Estimates from a network trained on simulations for materials that may not exist (not simulated directly):

Calculations on tetragonal Co-Mn compound Co2Mn3 in P4mm with ML-r2SCAN yield a figure of merit ρλ along the optimal transport axis of 15 ×10⁻¹⁶ Ω m².
Calculations on trigonal Y-Ni-In compound YNi3In2 in P-3m1 with ML-r2SCAN yield a figure of merit ρλ along the optimal transport axis of 11 ×10⁻¹⁶ Ω m².